Estimates from a network trained on simulations for possibly hypothetical materials (not first-principles results).

1. marcasite-type NaO2, calculated at 300 K: ML-r2SCAN isotopically pure lattice thermal conductivity 2.76 W/(m K)
2. Nb(110)–BaO(110) (rock salt structure) interface: ML-r2SCAN+rVV10 (remark: this method failed a lab check) work of separation 1.73 J/m²
3. Na3LaBi2S6 (sodium lanthanum bismuth sulfide) (C2/m): ML-r2SCAN hole mass 1.05 m_e
4. a-S0.42As0.31Te0.27: ML-HSE06 (remark: a learned potential made the glass) predicted gap without tail states 1.89 eV